Surrogate-model predictions for known or invented materials

ML-r²SCAN+rVV10 predicts that melt-quenched amorphous ZrSbTeS (atomic ratio Zr:Sb:Te:S = 35:3:52:10) (remark: a learned potential made the glass) has an avg. bond length of 2.742 Å.

ML-r²SCAN+rVV10 gives amorphous Zn77W23 oxide (remark: a learned potential made the glass) an avg. bond length of 1.948 Å.

ML-r²SCAN+rVV10 gives melt-quenched amorphous Li–Ta–La–O (30.8 at.% Li, 14 at.% Ta, 1.9 at.% La and 53.3 at.% O) (remark: a learned potential made the glass) an avg. bond length of 2.048 Å.

ML-r²SCAN+rVV10 predicts that amorphous As17La24Se59 (remark: a learned potential made the glass) has an avg. bond length of 2.644 Å.

ML-r²SCAN+rVV10 predicts that amorphous Mg53Bi47 oxide (remark: a learned potential made the glass) has an avg. bond length of 2.146 Å.

ML-r²SCAN+rVV10 gives melt-quenched amorphous GeAsSe (atomic ratio Ge:As:Se = 15:14:71) (remark: a learned potential made the glass) an avg. bond length of 2.393 Å.

ML-r²SCAN+rVV10 predicts that melt-quenched amorphous NbPSe (atomic ratio Nb:P:Se = 9:7:84) (remark: a learned potential made the glass) has an avg. bond length of 2.380 Å.

ML-r²SCAN+rVV10 gives melt-quenched amorphous NiTeS (atomic ratio Ni:Te:S = 15:58:27) (remark: a learned potential made the glass) an avg. bond length of 2.574 Å.

ML-r²SCAN+rVV10 predicts that melt-quenched amorphous Al–W–O (28.6 at.% Al, 7.1 at.% W and 64.3 at.% O) (remark: a learned potential made the glass) has an avg. bond length of 1.819 Å.

ML-r²SCAN+rVV10 predicts that amorphous B88H12 at 3.365 g/cm³ (remark: a learned potential made the glass) has an avg. bond length of 1.710 Å.

ML-r²SCAN+rVV10 predicts that melt-quenched amorphous Zr–Zn–Ta–O (25.2 at.% Zr, 6.7 at.% Zn, 3.2 at.% Ta and 65 at.% O) (remark: a learned potential made the glass) has an avg. bond length of 2.102 Å.

ML-r²SCAN+rVV10 gives melt-quenched amorphous ScCNH (atomic ratio Sc:C:N:H = 50:10:11:29, mass density 2.322 g cm⁻³) (remark: a learned potential made the glass) an avg. bond length of 2.252 Å.